Note: every value here is a machine-learned estimate of the named method's result; none was calculated or measured. Some random noise has been added.

If you need the interstitial trapping energy for Ag at an interstitial site bound to the As2V complex in germanium (remark: all defects neutral), estimated HSE06 gives 3.4 eV.
This section concerns Zr at a site normally held by Si in the first coordination shell of a vacant Ge site in SiGe, ordered as zinc blende (the real alloy is random), whose pairing energy (isolated neutral defects minus neutral pair, positive if bound) in estimated HSE06 is 2.87 eV.
For reference, the estimated HSE06 pair stabilization energy (energy saved by combining two neutral defects into a neutral complex) for an interstitial Li atom as a nearest neighbour of Au at an interstitial site in SiGe (F-43m) is 0.5 eV.
For the interstitial trapping energy for an interstitial Ag atom bound to a monovacancy with two C substituted in its first shell in silicon (remark: all defects neutral), the estimated HSE06 value is about 4.16 eV.
As for an extra F atom between lattice sites trapped by a vacancy whose nearest neighbours include four Se in silicon (remark: all defects neutral), the interstitial trapping energy with estimated HSE06 comes out at about 1.47 eV.
In estimated HSE06, the neutral binding energy (referenced to the two isolated neutral defects, positive if pairing is favoured) associated with an interstitial H atom directly beside Se on the Si sublattice in silicon is 1.2 eV.
For the defect-pair binding energy (all species neutral, positive for attraction) for Ag on the Ge sublattice directly beside Cu on a host lattice site in germanium, the estimated HSE06 value is 1.1 eV.
System: Li at an interstitial site added to a single Be2V defect in Si (remark: all defects neutral); functional: estimated HSE06; binding energy of the added interstitial: 1.90 eV.
Note that the estimated HSE06 total complex binding energy (summed formation energies of the neutral constituents minus that of the neutral cluster) for a complex of one vacancy and two C on adjoining lattice sites in Ge is about 0.4 eV.
The estimated HSE06 binding energy for a complex of Al substituting for Si and Y on the Si sublattice at nearest-neighbour separation in silicon (remark: all defects neutral) is 1.2 eV.
With estimated HSE06, the pair binding strength (energy by which the neutral pair lies below its separate neutral constituents) for the 1NN complex of Sc on a host lattice site with a single Zr interstitial in Si (Fd-3m) is about 2.5 eV.
As for SiGe (F-43m) containing the Co_i defect and substitutional As on the Si site as nearest neighbours, the binding energy (energy released when two neutral defects form a neutral pair) with estimated HSE06 comes out at 0.64 eV.
System: one S atom in place of a host Si atom next to the Pd_Si substitutional defect in SiGe, ordered as zinc blende (the real alloy is random); functional: estimated HSE06; pair binding energy (energy of the isolated neutral defects minus that of the neutral pair): 1.7 eV.
The neutral-pair binding energy that estimated HSE06 assigns to a single Mn interstitial immediately neighbouring an extra vanadium atom between lattice sites in Si is about 1.4 eV.
